Surrogate-model predictions

4H-SiC (P63mc), N on C's site next to interstitial Li by ML-estimated HSE06 hybrid DFT => pair binding energy (N$_{\mathrm{C}}$[+] + Li$_{\mathrm{i}}$[+] → (N$_{\mathrm{C}}$–Li$_{\mathrm{i}}$)[2+], isolated defects minus complex) -0.47 eV
β-Ga$_2$O$_3$, Sn–Li complex (Sn$_{\mathrm{Ga}}$–Li$_{\mathrm{i}}$) by ML-predicted HSE06 hybrid DFT (remark: shallow levels aren't counted) => (0/2+) level relative to the valence band maximum 4.13 eV
Si, In–Mn complex (In$_{\mathrm{Si}}$–Mn$_{\mathrm{i}}$) by estimated HSE06 hybrid DFT (remark: shallow levels aren't counted) => (0/+) level's depth below the conduction band minimum 0.3 eV
corundum (Al$_2$O$_3$), Fe–Li complex (FeAl–LiAl) by ML-HSE06 hybrid DFT (remark: shallow levels aren't counted) => (2-/-) level relative to the valence band maximum 2.14 eV
hexagonal La$_2$O$_3$ (P$\bar{3}$m1), Li–Sr complex (LiLa–SrLa) by ML-HSE06 hybrid DFT => pair binding energy (Li$_{\mathrm{La}}$[2-] + Sr$_{\mathrm{La}}$[-] → (Li$_{\mathrm{La}}$–Sr$_{\mathrm{La}}$)[3-], isolated defects minus complex) -0.07 eV
rutile GeO$_2$ (P4$_2$/mnm), Fe–Ga complex (FeGe–GaGe) by surrogate HSE06 hybrid DFT => pair binding energy (Fe$_{\mathrm{Ge}}$[-] + Ga$_{\mathrm{Ge}}$[-] → (Fe$_{\mathrm{Ge}}$–Ga$_{\mathrm{Ge}}$)[2-], isolated defects minus complex) -0.44 eV
HfZrO$_4$ (Pc), B–Y complex (BHf–YHf), atomically ordered alloy by ML-predicted HSE06 hybrid DFT (remark: shallow levels aren't counted) => (0/+) level relative to the valence band maximum 0.69 eV
monoclinic HfO2 (P21/c), interstitial H next to interstitial Li by ML-estimated HSE06 hybrid DFT => pair binding energy (H$_{\mathrm{i}}$[+] + Li$_{\mathrm{i}}$[+] → (H$_{\mathrm{i}}$–Li$_{\mathrm{i}}$)[2+], isolated defects minus complex) -0.09 eV
zinc-blende InP (F-43m), La on In's site next to interstitial Fe by ML-predicted HSE06 hybrid DFT (remark: shallow levels aren't counted) => (+/2+) level relative to the valence band maximum 0.25 eV
Ge, As–Ru complex (AsGe–RuGe) by ML-estimated HSE06 hybrid DFT (remark: shallow levels aren't counted) => (+/2+) level relative to the valence band maximum 0.13 eV
β-Si$_3$N$_4$, Cd–N complex (Cd$_{\mathrm{Si}}$–N$_{\mathrm{i}}$) by estimated HSE06 hybrid DFT => pair binding energy (Cd$_{\mathrm{Si}}$[2-] + N$_{\mathrm{i}}$[+] → (Cd$_{\mathrm{Si}}$–N$_{\mathrm{i}}$)[-], isolated defects minus complex) 2.15 eV
alpha-quartz SiO$_2$ (P3$_2$21), B–N complex (B$_{\mathrm{Si}}$–N$_{\mathrm{i}}$) by ML-predicted HSE06 hybrid DFT => pair binding energy (neutral defects, isolated defects minus complex) 3.47 eV
zircon-type ZrSiO$_4$, Al–Na complex (AlZr–NaSi) by estimated HSE06 hybrid DFT (remark: shallow levels aren't counted) => (4-/3-) level relative to the valence band maximum 3.23 eV
ZnTe, vacancy-mediated Ti diffusion on the Zn sublattice, q=-2 by surrogate r2SCAN meta-GGA => migration barrier 1.46 eV
In2O3 (Ia-3), Co migration by the interstitial mechanism, bixbyite, charge 0 by ML-predicted r2SCAN meta-GGA => migration barrier 0.72 eV
rhombohedral LaAlO$_3$ (R$\bar{3}$c), In–Si complex (InLa–SiAl) by estimated HSE06 hybrid DFT => pair binding energy (In$_{\mathrm{La}}$[0] + Si$_{\mathrm{Al}}$[+] → (In$_{\mathrm{La}}$–Si$_{\mathrm{Al}}$)[+], isolated defects minus complex) 0.1 eV
AlN, Fe–Ti complex (FeAl–TiAl) by estimated HSE06 hybrid DFT => pair binding energy (E$_F$ = E$_v$ + E$_g$/2, isolated defects minus complex) 0.25 eV
ZnO, C–Na complex (CZn–NaZn) by surrogate HSE06 hybrid DFT => pair binding energy (neutral defects, isolated defects minus complex) 3.44 eV
cubic BN, P–Si complex (PN–SiB) by ML-estimated HSE06 hybrid DFT => pair binding energy (P$_{\mathrm{N}}$[0] + Si$_{\mathrm{B}}$[-] → (P$_{\mathrm{N}}$–Si$_{\mathrm{B}}$)[-], isolated defects minus complex) 0.91 eV
wurtzite GaN (P63mc), F on N's site next to interstitial Ga by surrogate HSE06 hybrid DFT => pair binding energy (F$_{\mathrm{N}}$[2+] + Ga$_{\mathrm{i}}$[3+] → (F$_{\mathrm{N}}$–Ga$_{\mathrm{i}}$)[5+], isolated defects minus complex) -2.47 eV
rutile TiO$_2$, Sn–O complex (Sn$_{\mathrm{Ti}}$–O$_{\mathrm{i}}$) by ML-HSE06 hybrid DFT => pair binding energy (E$_F$ = E$_v$ + E$_g$/2, isolated defects minus complex) -0.14 eV
fluorite-type CaF$_2$, vacancy-mediated S diffusion on the F sublattice, q=+2 by ML-predicted r2SCAN meta-GGA => migration barrier 1.7 eV
tetragonal ZrO$_2$, migration of the Cd interstitial, q=+2 by estimated HSE06 hybrid DFT => migration barrier 1.85 eV
diamond (C), H–vacancy complex (HC–VC) by estimated HSE06 hybrid DFT => pair binding energy (H$_{\mathrm{C}}$[-] + V$_{\mathrm{C}}$[2+] → (H$_{\mathrm{C}}$–V$_{\mathrm{C}}$)[+], isolated defects minus complex) 4.37 eV
2H-WSe$_2$, Mo–Sn complex (MoW–SnW) by ML-HSE06 hybrid DFT (remark: shallow levels aren't counted) => (2-/-) level relative to the valence band maximum 0.74 eV
GaAs (F-43m), Zr migration by the interstitial mechanism, zinc-blende, charge +4 by ML-r2SCAN meta-GGA => migration barrier 2.19 eV